{"formula": "R-3c TeO3(10-11) on R-3m B6P(10-11)", "xc": "ML-r2SCAN+rVV10 with HSE06 band edges", "valence band step from B6P to TeO3 [eV]": -1.73}
{"formula": "P63/mmc Al5C3N(0001)/F-43m GaN(110) heterojunction", "xc": "ML-r2SCAN+rVV10 with HSE06 band edges", "valence band step from GaN to Al5C3N [eV]": 0.92}
{"formula": "P63mc ZnO(10-10)/F-43m TaRuSb(110) heterojunction", "xc": "ML-r2SCAN+rVV10 with HSE06 band edges", "valence band step from TaRuSb to ZnO [eV]": -2.19}
{"formula": "Pnma GeS(001)/P4mm BaTiO3(100) heterojunction", "xc": "ML-r2SCAN+rVV10 with HSE06 band edges", "valence band step from BaTiO3 to GeS [eV]": 2.16}
{"formula": "Pnnm FeP2(010)/Fddd RuAl2(111) heterojunction", "xc": "ML-r2SCAN+rVV10 with HSE06 band edges", "valence band step from RuAl2 to FeP2 [eV]": -1.54}
{"formula": "Fm-3m Cs2TeBr6(111)/F-43m AlP(111)B heterojunction, fit 3", "xc": "ML-r2SCAN+rVV10 with HSE06 band edges", "valence band step from AlP to Cs2TeBr6 [eV]": -1.27}
{"formula": "Pa-3 MgTe2(100)/P-3m1 La2O3(0001) heterojunction, fit 2", "xc": "ML-r2SCAN+rVV10 with HSE06 band edges", "valence band step from La2O3 to MgTe2 [eV]": 1.65}
{"formula": "P4/nmm SnO(001)/P42/nmc HfO2(001) heterojunction", "xc": "ML-r2SCAN+rVV10 with HSE06 band edges", "valence band step from HfO2 to SnO [eV]": 4.19}
{"formula": "Pnma PbBr2(101)/I41/amd YPO4(100) heterojunction", "xc": "ML-r2SCAN+rVV10 with HSE06 band edges", "valence band step from YPO4 to PbBr2 [eV]": 1.53}
{"formula": "Pm-3m BaZrO3(110)/Pm-3m Rb3AuO(110) heterojunction, fit 2", "xc": "ML-r2SCAN+rVV10 with HSE06 band edges", "valence band step from Rb3AuO to BaZrO3 [eV]": -2.65}
{"formula": "Fm-3m SrF2(111)/Pnnm InTe(010) heterojunction", "xc": "ML-r2SCAN+rVV10 with HSE06 band edges", "valence band step from InTe to SrF2 [eV]": -5.02}
{"formula": "R-3 ZnPdF6(01-12)/P21/m V2O5(001) heterojunction, fit 2", "xc": "ML-r2SCAN+rVV10 with HSE06 band edges", "valence band step from V2O5 to ZnPdF6 [eV]": -0.71}
{"formula": "I41/amd ZrSiO4(100)/P63/mmc GaSe(0001) heterojunction", "xc": "ML-r2SCAN+rVV10 with HSE06 band edges", "valence band step from GaSe to ZrSiO4 [eV]": -3.47}
{"formula": "P42/nmc ZrO2(101)/Pna21 ZnSiN2(100) heterojunction", "xc": "ML-r2SCAN+rVV10 with HSE06 band edges", "valence band step from ZnSiN2 to ZrO2 [eV]": -1.64}
{"formula": "Cmcm CaSO4(100)/R-3m GeSb2Te4(0001) heterojunction", "xc": "ML-r2SCAN+rVV10 with HSE06 band edges", "valence band step from GeSb2Te4 to CaSO4 [eV]": -4.21}
{"formula": "I-42d AgAlSe2(101)/P-42m AgIn5Se8(001) heterojunction", "xc": "ML-r2SCAN+rVV10 with HSE06 band edges", "valence band step from AgIn5Se8 to AgAlSe2 [eV]": 0.03}